Estimates, from a fitted model

# ML-estimated band-gap energy [electron-volts]; ML-estimated ΔH_f [eV/atom]; ML-estimated bulk modulus [GPa]; ML-estimated linear coefficient of thermal expansion [10⁻⁶/K]
MoSiS$_4$ is 1.72 -0.80 40.6 9.6
PbCo2P2O8 is 3.58 -2.0 64 11.4
LiSb$_3$PbSe$_6$ is 0.86 -0.43 35.7 18.7
Ti$_2$SN$_2$ is 1.57 -1.6 181 9.5
Ca$_2$SrIrO$_6$ is 1.07 -2.4 117 9.8
Ga$_2$SiAg$_2$Se$_6$ (Cc, #9) is 2.30 -0.56 42.4 9.1
Rb0.3Li0.7H2I3O9 is 4.13 -0.74 28.4 29.1
KNa2SbS3 is 2.64 -1.1 20.3 27.3
ZnAgAsS4 is 2.11 -0.36 36.2 11.0
Pb$_{0.92}$In$_{0.08}$Se is 0.30 -0.50 51 19.5
Sr$_2$FeIO$_3$ is 2.00 -2.5 69 14.5
BiSe$_3$IO$_{10}$ is 3.48 -0.8 34.7 20.5
CuSc$_{0.7}$Al$_{0.3}$Te$_2$ is 0.72 -0.78 45.7 12.7
SrZnH4 is 3.97 -0.36 33.9 18.7
CuHgMnSe$_4$ is 0.65 -0.39 51 12.2
NaAg$_4$IO$_2$ is 1.64 -0.55 47.1 25.4
K2ZrAg2S4 is 2.56 -1.2 30.1 20.8
ZnCd$_2$S$_3$ (Cc, #9) is 2.67 -0.9 66 5.4
PdSO$_3$ is 2.60 -1.0 22.7 17.6
FeCu0.92Ni0.08O2 is 1.31 -1.3 151 7.2
CsZn4B3S9 is 3.38 -0.9 29.4 14.9
AlH$_{0.75}$Rb$_{0.25}$O$_2$ is 6.85 -2.7 78 11.1
LiGa$_{0.05}$Al$_{0.95}$S$_2$ (Pna2$_1$, #33) is 4.76 -1.5 49.3 9.3
Cs2NaBiI6 is 1.85 -1.1 12.7 34.9
Li$_2$Nd$_2$Ti$_3$O$_{10}$ is 3.53 -3.3 136 12.1
Ca$_2$LuSbO$_6$ is 4.20 -3.0 154 8.8
Tl$_2$AgI$_{0.2}$Br$_{0.8}$F$_6$ is 2.70 -1.6 27.6 27.0
In$_2$TeI$_2$O$_{11}$ is 3.91 -1.1 45.7 18.1
Cs$_2$Sb$_2$O$_6$ is 4.10 -1.8 47.6 19.0
CsSnH$_5$ is 4.32 -0.06 8.8 31.7
Rb$_2$ReI$_6$ is 1.49 -0.8 13.1 34.0
Sn$_{0.97}$Co$_{0.03}$S$_2$ is 2.10 -0.52 30.7 11.1